Properties predicted by machine learning:

* BeV2O6 (C2/m): ML-r2SCAN meta-GGA high-frequency dielectric constant ε∞ (r2SCAN) 4.52
* K2BeZrSe4 (Cm): ML-r2SCAN meta-GGA high-frequency dielectric constant ε∞ (r2SCAN) 6.02
* PdSO3 (P2_1/m): ML-HSE06 hybrid DFT high-frequency relative permittivity 3.73
* BaCaZnAs2 (Cmc2_1): ML-r2SCAN and r2SCAN+rVV10 high-frequency relative permittivity 9.5
* Na2ZnO2 (Pnnm): ML-r2SCAN meta-GGA high-frequency relative permittivity 3.17
* SiAsSe3 (R-3): ML-r2SCAN and r2SCAN+rVV10 high-frequency relative permittivity 8.4
* CdIn2SSe3 (P1): ML-HSE06 hybrid DFT high-frequency relative permittivity 6.07
* Zn(BrS3)2·H2S (P2_1/c): ML-r2SCAN0 high-frequency relative permittivity 3.76
* CaIrF6 (R-3): ML-HSE06 hybrid DFT high-frequency relative permittivity 2.24
* RuP2O7 (P-1): ML-r2SCAN and HSE06 high-frequency relative permittivity 3.49
* CaMoO4·H2O (P-1): ML-HSE06 hybrid DFT high-frequency relative permittivity 2.92
* NaLiGaBiSe4 (Fmm2): ML-r2SCAN meta-GGA high-frequency relative permittivity 8.5